ML-r²SCAN gives Mg₂CuZn (space group Cmcm, #63) a K_0 of 66 GPa.

ML-r2SCAN+rVV10 gives Ba₂Ca₆P₂Se₃S₂ (space group P3, #143) a K_0 of 49.7 GPa.

ML-r²SCAN predicts that Ti₁₆Nb₈W₆N₉ (space group C2/m, #12) has a K_0 of 222 GPa.

ML-r²SCAN gives Sr₈Mg₂Au (space group C2/m, #12) a K_0 of 16.6 GPa.

ML-r²SCAN predicts that Na4(VO4)(OH) (space group Pnma) has a K_0 of 47.5 GPa.

ML-r²SCAN predicts that MnSn₂B₃O₆ (space group I4/mcm, #140) has a K_0 of 42.9 GPa.

ML-r2SCAN+rVV10 gives RaIn₂S₄ (space group Cccm, #66) a K_0 of 33.1 GPa.

ML-r2SCAN+rVV10 gives In2TeS2 (space group Cc) a K_0 of 27.1 GPa.